Estimates, from a fitted model

# ML-estimated lattice parameter c [Å]; ML-estimated formation enthalpy per atom [eV/atom]; ML-estimated thermal conductivity [W/(m K)]
P-421m BaO3 is 5.26 -1.63 1.65
W0.87Mo0.13B2 (P63/mmc, no. 194) is 16.00 -0.35 45.1
R-3 Fe1.46Al0.54Mn0.03Se3O12 is 16.44 -1.19 3.51
Ir3Fe4Cl (I4/mcm, no. 140) is 5.88 -0.23 13.5
Sr8Ru6OF32 (R-3, no. 148) is 9.39 -3.03 1.59
Mn2.15Co0.5Ir4.5B2 (P4/mbm, no. 127) is 3.403 -0.34 11.8
R-3m AlGa is 9.22 -0.04 92
Sr2MnIO3 (P4/nmm, no. 129) is 15.99 -2.59 1.97
P63/mmc CaAu0.3Cu0.7As is 9.18 -0.83 2.13
LaGeIr (P63/mmc, no. 194) is 8.31 -0.90 4.54
Y2SbP (P4/nmm, no. 129) is 12.58 -1.54 5.9
KZr2N3O12 (R-3c, no. 167) is 15.68 -1.49 2.08
SrGd2PtO5 (P4/mbm, no. 127) is 5.68 -2.96 1.93
DyFe2BrO4 (P4/mmm, no. 123) is 9.87 -2.28 4.26
Ca3In7Ag2 (R-3m, no. 166) is 14.33 -0.41 31.5